Q: What does ML-PBEsol give for Sc7C2Bi3 (Cmmm)?
A: The ρ(300 K) is 63 μΩ·cm.